CuGa₃S₂Te₂ (Pbam) (at 300 K) was studied in ML-r2SCAN, where its lattice thermal conductivity κ_pure of isotopically pure material equals 5 W/m-K.
intermetallic Rh₂SnBi (P6̄m2) was studied in ML-r2SCAN, where its estimated bandgap energy equals 0.0 eV.
the a-SiO₂/a-HfO₂ heterostructure with a ternary oxide interlayer of 50 cation% Pb and 50 cation% Ta was studied in ML-r2SCAN (remark: a learned potential made the glass; this method failed a lab check; the HfO2 is largely crystalline), where its ΔVth equals -0.52 V.
Within ML-r2SCAN+rVV10 with HSE06 band edges, Pm-3m PrMg(110) on Pnnm RuSb2(010) (remark: this method failed a lab check; 4f levels left out) is found to have an electron Schottky barrier of -0.1 eV.